Output of a DFT surrogate.

At the ML-r2SCAN level, a (10-1)-oriented surface of bismuth selenite (space group P2_1/c) (from the bulk band edges) shows an ionization potential of 6.7 eV.

At the ML-r²SCAN+U level, the (10-2) surface of Li4CrF6 (space group P21/c) (from the bulk band edges) shows an ionization potential of 3.6 eV.

According to ML-r2SCAN, a (010)-oriented surface of Cu3P2O8 (space group P-1) (from the bulk band edges) has an ionization potential of 6.9 eV.

According to ML-r²SCAN+U, a (21-31)-oriented surface of BCAO (space group P-3) (from the bulk band edges) has an ionization potential of 6.8 eV.

According to ML-HSE06, a (10-11)-oriented surface of calcium chromium nickel fluoride (Ca2CrNi3F18) (space group R3) (from the bulk band edges) has an ionization potential of 10.3 eV.

According to ML-HSE06, a (141)-oriented surface of BiCu2SbS4 (space group Pm) (from the bulk band edges) has an ionization potential of 5.4 eV.

According to ML-r2SCAN, the (114) surface of YPb2O4Br (space group P4/mmm) (from the bulk band edges) has an ionization potential of 5.9 eV.

According to ML-HSE06, a (11-1)-oriented surface of Ba3(GaO3)As (space group Pm) (from the bulk band edges) has an ionization potential of 2.9 eV.

At the ML-r2SCAN level, a (100)-oriented surface of Bi12GeO20 (space group I23) (from the bulk band edges) shows an ionization potential of 5.5 eV.

According to ML-r2SCAN, the (110) surface of HgZnSe2 (space group Pmc21) (from the bulk band edges) has an ionization potential of 5.6 eV.

At the ML-HSE06 level, a (102)-oriented surface of layered perovskite rubidium lanthanum tantalate (from the bulk band edges) shows an ionization potential of 7.1 eV.

According to ML-r2SCAN, the (0001) surface of Li5SnP3 (space group P3221) (from the bulk band edges) has an ionization potential of 3.7 eV.